ML estimates (not calculations)

With ML-r2SCAN+rVV10, we obtain for monoclinic niobium oxytriiodide (C2, No. 5) a first-moment Debye temperature of 329 K.
Calculations on monoclinic Hf2Cr3 (Pm, No. 6) with ML-DFT (r2SCAN) yield an interband part of Im ε(ω) at a photon energy of 1.25 eV of 34.
With ML-r2SCAN+rVV10, we obtain for tetragonal ordered FeS0.5Se0.5 (P4mm, No. 99) a formation energy per atom including spin-orbit coupling of -0.5 eV atom⁻¹.
With ML-DFT (r2SCAN), we obtain for monoclinic Sr3Zn3Ga4Fe3 (C2, No. 5) a universal anisotropy factor AU of 0.8.
With ML-DFT (r2SCAN), we obtain for tetragonal CoNiPd6 (P4/mmm, No. 123) an interband part of Im ε(ω) at a photon energy of 1.25 eV of 37.
Calculations on orthorhombic barium thioaluminate (Pnma, No. 62) with ML-r2SCAN shifted to the HSE06 gap yield an optical birefringence at 589 nm of 0.05.
With ML-r2SCAN+rVV10 shifted to the HSE06 gap, we obtain for monoclinic Na3Sr2NbSe6 (C2/m, No. 12) a photon energy at which the direct absorption coefficient reaches 1 μm⁻¹ of 1.6 eV.
Calculations on hexagonal YSc2Mg6 (P6/mmm, No. 191) with ML-DFT (r2SCAN) (remark: probably metallic, and in good metals electrons carry most of the heat) yield a minimum lattice thermal conductivity κ_min of 0.9 W/m-K.
With ML-r2SCAN with HSE06's shift, we obtain for amorphous 64SiO2–30GeO2–6ZrO2 (mol%) (remark: a learned potential made the glass; this method failed a lab check) a RI at 633 nm of 1.54.
Calculations on cubic Sr3La12Dy2Co15 (Pm-3m, No. 221) with ML-DFT (r2SCAN) yield a crystal binding energy relative to isolated atoms of 4.1 eV atom⁻¹.
Calculations on VNiRu (Pmmn) with ML-DFT (r2SCAN) yield a volume of 12 A^3/atom.
Calculations on orthorhombic Mo5Co3 (Cmmm, No. 65) with ML-DFT (r2SCAN) yield a spin-wave bandwidth of 254 meV.